Surrogate-model predictions

2H-MoS2 (P63/mmc), Si on Mo's site next to Y on Mo's site
functional: ML-estimated HSE06
remark: shallow levels aren't counted
transition level above valence band (-2/-3): 1.1 eV

Ge (Fd-3m), migration of interstitial Te, diamond-cubic, charge +1
functional: ML-estimated r2SCAN
energy barrier for diffusion (excluding formation): 1.26 eV

low quartz (SiO2), complex of As on the Si site and O at a Si site
functional: ML-predicted HSE06
binding energy (positive if they attract) (As_Si(-1) + O_Si(-2) → As_Si–O_Si(-3)): 0.08 eV

monoclinic HfO2, C_Hf-Si_Hf complex
functional: estimated HSE06
binding energy in the neutral charge state: 1.17 eV

corundum (Al2O3), P_Al-Ti_Al pair
functional: ML-HSE06
complex binding energy for total charge -2: 0.95 eV

HfZrO4 (Pc), As_O substitutional defect as a nearest neighbour of a single In atom replacing Hf, an ordered alloy
functional: ML-HSE06
defect-pair binding energy for As_O(+5) + In_Hf(-1) → As_O–In_Hf(+4): 1.57 eV

C (Fd-3m), diffusion of carbon-site vanadium via carbon vacancies, diamond-cubic, q = -1
functional: surrogate r2SCAN
migration barrier: 7.73 eV

wurtzite AlN (P63mc), nearest-neighbour configuration of Sc on the Al sublattice and Al at an interstitial site
functional: ML-HSE06
remark: shallow levels aren't counted
energy of the 0/-1 transition above the valence band top: 4.93 eV

bulk 2H-WSe2, vacancy on the W site beside Mg on the W site
functional: estimated HSE06
remark: shallow levels aren't counted
thermodynamic 0/-1 level above the valence band: 0.61 eV

ZrO2 (P21/c), Zn hopping via vacancies, monoclinic, on Zr's site, paired with a vacancy of Zr, charge -6
functional: estimated r2SCAN
activation energy for migration: 2.07 eV

zinc-blende SiGe, nearest-neighbour configuration of substitutional Cd on the Ge site and C substituting for Si, an ordered alloy
functional: ML-HSE06
remark: shallow levels aren't counted
ε(-1/-2) − E_V: 0.54 eV

wurtzite ZnO, Al_Zn-Si_O pair
functional: ML-HSE06
remark: shallow levels aren't counted
+3/+1 transition level relative to the CBM (downward): 2.08 eV